| crystal | method | remark | result |
|---|---|---|---|
| AlxGa1−xAs (x = 0.6875)/AlAs1−xPx (x = 0.3125) (substrate: Si0.1875Ge0.8125(001)) | ML-HSE06 with spin–orbit coupling | this method failed a lab check | conduction band offset of AlAs0.6875P0.3125 with respect to Al0.6875Ga0.3125As -0.32 eV |
| InAs0.4375P0.5625/AlAs0.375Sb0.625 on InAs(001) | ML-HSE06 with spin–orbit coupling | this method failed a lab check | conduction band offset of AlAs0.375Sb0.625 with respect to InAs0.4375P0.5625 0.89 eV |
| InAs1−xSbx (x = 0.25)/Hg0.3125Zn0.6875S0.9375Se0.0625 (substrate: ZnSe(110)) | ML-HSE06 with spin–orbit coupling | this method failed a lab check | conduction band offset of Hg0.3125Zn0.6875S0.9375Se0.0625 with respect to InAs0.75Sb0.25 0.19 eV |
| InAs1−xPx (x = 0.4375)/In0.1875Al0.8125As0.5625Sb0.4375 (substrate: GaSb(001)) | ML-HSE06 with spin–orbit coupling | this method failed a lab check | conduction band offset of In0.1875Al0.8125As0.5625Sb0.4375 with respect to InAs0.5625P0.4375 0.95 eV |
| ZnxCd1−xSe (x = 0.6875)/In0.125Al0.0625Ga0.8125As0.1875P0.8125 (substrate: AlAs0.25P0.75(110)) | ML-HSE06 with spin–orbit coupling | this method failed a lab check | conduction band offset of In0.125Al0.0625Ga0.8125As0.1875P0.8125 with respect to Zn0.6875Cd0.3125Se 0.45 eV |
| In0.6875Ga0.3125As0.5625P0.4375/In0.5Ga0.5As0.5625Sb0.4375 (substrate: InP(001)) | ML-HSE06 with spin–orbit coupling | this method failed a lab check | conduction band offset of In0.5Ga0.5As0.5625Sb0.4375 with respect to In0.6875Ga0.3125As0.5625P0.4375 0.13 eV |
| In0.5Al0.1875Ga0.3125As/InxGa1−xAs (x = 0.625) (substrate: InAs(001)) | ML-HSE06 with spin–orbit coupling | this method failed a lab check | conduction band offset of In0.625Ga0.375As with respect to In0.5Al0.1875Ga0.3125As -0.24 eV |
| InxGa1−xAs (x = 0.3125)/AlxGa1−xAs (x = 0.75) (substrate: In0.3125Al0.6875P(001)) | ML-HSE06 with spin–orbit coupling | this method failed a lab check | conduction band offset of Al0.75Ga0.25As with respect to In0.3125Ga0.6875As 0.42 eV |